These calculated values have been blurred a little, so none is exact.

For Si on Ga's site next to a vacancy of P in zinc-blende GaP (F-43m) (remark: Si_Ga–v_P can rearrange into a lower defect), we find the approximate HSE06 metastable transition level ε(+1/0) measured down from the CBM to be 1.49 eV.
Approximate HSE06 | F on O's site next to a vacancy of Hf in HfO2 (Pca21) (remark: F_O–v_Hf(-5) may not be converged; F_O–v_Hf can rearrange into a lower defect) | metastable transition level ε(-4/-5) measured down from the CBM | 0.20 eV
Note that the approximate HSE06 metastable transition level ε(+2/+1) measured down from the CBM for S_O-In_Hf in monoclinic hafnium(IV) oxide (P21/c, No. 14) (remark: a level of In_Hf–S_O may be missing) is about 4.24 eV.
Approximate HSE06 puts the metastable transition level ε(+2/+1) measured down from the CBM for Cl_i-As_Si in diamond cubic elemental silicon at about 0.71 eV.
Question: For F_O-F_O in rutile titanium(IV) oxide (P42/mnm, No. 136) (remark: sensitive to the host's soft mode), what is the metastable transition level ε(+2/+1) measured down from the CBM in approximate HSE06? Answer: 0.52 eV.
